# Learned estimates of DFT results for possibly hypothetical materials (not simulated directly)

With ML-RPBE, we obtain for FeZn (101) (P4/mmm) an E_ads(N) from RPBE of 0.10 eV. With ML-r²SCAN, we obtain for the Ir–Ag antisite pair in Ag3Ir (Pm-3n) (charge: 0) an E_f (close antisite pair) of 0.59 eV. Calculations on Fm-3m PbTe(100) on P-3m1 SnSe2(0001) with ML-r2SCAN+rVV10 (remark: this method failed a lab check) yield an ideal work of separation of 0.34 J/m2. With ML-r²SCAN, we obtain for the crystalline W3HfN4–SiO2 interface (remark: a learned potential made the glass; this method failed a lab check) an effective work function of 4.60 eV. Calculations on amorphous Ti0.71La0.29O1.855 with ML-r²SCAN (remark: a learned potential made the glass) yield a static dielectric constant of 28.2. Calculations on a neutral Mg vacancy (V_{Mg}) in Mg5Nb3N8 (R-3m) (in the magnesium-rich limit) with ML-r²SCAN yield a formation enthalpy of 2.58 eV. Calculations on LiSc5SnS6 (R-3m) with ML-r2SCAN+D4 yield an E_f of -1.91 eV per atom. Calculations on FInSe2 (I-42d) with ML-HSE06, on the structure from r2SCANh yield an ion-clamped dielectric constant from the HSE06 hybrid functional of 6.00.